Estimated by a model fitted to DFT

{"compound": "P63/mmc Sr(10-10) on Pbam Y4C5(010)", "method": "estimated r²SCAN+rVV10", "work of separation (WoS) [J/m^2]": 1.76}
{"compound": "BaSiF₆(101̄0)/ferroelectric orthorhombic ZrO₂(100) junction", "method": "estimated r²SCAN+rVV10", "work of separation (WoS) [J/m^2]": 0.59}
{"compound": "tetragonal MoO₂(100)/Sr₂Si(001) junction", "method": "estimated r²SCAN+rVV10", "remark": "this method failed a lab check: work of separation", "work of separation (WoS) [J/m^2]": 2.02}
{"compound": "YNi₂(100)/LaTe(100) junction", "method": "estimated r²SCAN+rVV10", "work of separation (WoS) [J/m^2]": 1.68}
{"compound": "Ta₂N(0001)/HfB₂(101̄1) junction", "method": "estimated r²SCAN+rVV10", "work of separation (WoS) [J/m^2]": 4.96}
{"compound": "Pnma YScO3(110) on R-3m B6O(0001)", "method": "estimated r²SCAN+rVV10", "work of separation (WoS) [J/m^2]": 3.01}
{"compound": "B₆P(101̄1)/CuScS₂(112̄0) junction", "method": "estimated r²SCAN+rVV10", "work of separation (WoS) [J/m^2]": 1.99}
{"compound": "Pmmn Ag3Sn(001) on Imma BaAg2(011)", "method": "estimated r²SCAN+rVV10", "work of separation (WoS) [J/m^2]": 1.29}
{"compound": "hexagonal GaN(0001)B/ZrSe₂(0001) junction", "method": "estimated r²SCAN+rVV10", "work of separation (WoS) [J/m^2]": 0.53}
{"compound": "Ni₃P(100)/Ge(100) junction", "method": "estimated r²SCAN+rVV10", "remark": "this method failed a lab check: work of separation", "work of separation (WoS) [J/m^2]": 2.56}
{"compound": "Pt(001) on AlN(10−10) (wurtzite structure)", "method": "estimated r²SCAN+rVV10", "remark": "this method failed its lab check", "interfacial cleavage energy [J/m^2]": 3.04}
{"compound": "P-6m2 WC(10-10) on Pm-3m TlBr(110)", "method": "estimated r²SCAN+rVV10", "remark": "this method failed a lab check: work of separation", "work of separation (WoS) [J/m^2]": 0.57}
{"compound": "Nb₃Au(110)/NdMg₂(111) junction", "method": "estimated r²SCAN+rVV10", "work of separation (WoS) [J/m^2]": 2.97}
{"compound": "CoAl(110)/tetragonal BaTiO₃(100) junction", "method": "estimated r²SCAN+rVV10", "remark": "this method failed a lab check: work of separation", "work of separation (WoS) [J/m^2]": 2}
{"compound": "Ta(110)/CuBr(111)A junction", "method": "estimated r²SCAN+rVV10", "remark": "this method failed a lab check: work of separation", "work of separation (WoS) [J/m^2]": 2.05}
{"compound": "Fm-3m Th(111) on P63/mmc Ti3AlC2(0001)", "method": "estimated r²SCAN+rVV10", "work of separation (WoS) [J/m^2]": 3.01}
{"compound": "YbIn(110)/ScNi₂(111) junction", "method": "estimated r²SCAN+rVV10", "work of separation (WoS) [J/m^2]": 2.85}
{"compound": "Ni(001) on top of tungsten carbide-type MoC(101̄0)", "method": "estimated r²SCAN+rVV10", "remark": "this method has passed no lab check, and failed one on pairs that react", "interfacial cleavage energy [J/m^2]": 4.93}
{"compound": "AgMg(110) on top of Ti-terminated Mn5Si3-type Ti₅Si₃(0001)", "method": "estimated r²SCAN+rVV10", "remark": "this method has passed no lab check, and failed one on pairs that react", "interfacial cleavage energy [J/m^2]": 2.34}
{"compound": "P-3m1 BaMg2Sb2(0001) on Pnna SnWO4(010)", "method": "estimated r²SCAN+rVV10", "work of separation (WoS) [J/m^2]": 0.46}
{"compound": "Ni₃Ge(100)/GaAs(100) junction", "method": "estimated r²SCAN+rVV10", "remark": "this method failed a lab check: work of separation", "work of separation (WoS) [J/m^2]": 3.57}
{"compound": "ZrRh₃(111)/Pt(100) junction", "method": "estimated r²SCAN+rVV10", "work of separation (WoS) [J/m^2]": 4.76}
{"compound": "C2/m Nb2Se(001) on I4/mmm Pt2Si(101)", "method": "estimated r²SCAN+rVV10", "work of separation (WoS) [J/m^2]": 1.59}
{"compound": "V₂AlC(0001)/LaSb(100) junction", "method": "estimated r²SCAN+rVV10", "work of separation (WoS) [J/m^2]": 2.47}